Crystal & Space group & Method & E$_f$ [eV atom⁻¹] \\
\hline
Au$_2$Tl & I4/mmm & ML-r²SCAN & 0.0 \\
AlFeSb$_2$Ti$_2$ & P$\bar{3}$m1 & ML-r²SCAN & -0.3 \\
AlN$_4$Zr$_3$ & Pm$\bar{3}$m & ML-r2SCAN+rVV10 & -1.6 \\
NiPSn & P2$_1$/c & ML-r²SCAN & -0.3 \\
Cu$_{18}$IrMg$_2$Zn$_{15}$ & P2$_1$/c & ML-r²SCAN & -0.1 \\
Sc14H20Br2O3 & R3 & ML-r2SCAN+rVV10 & -1.2 \\
BaO$_{12}$P$_3$TiZn & R3c & ML-r2SCAN+U & -2.6 \\
Cu3Rh3Se8 & R-3m & ML-r²SCAN & -0.4 \\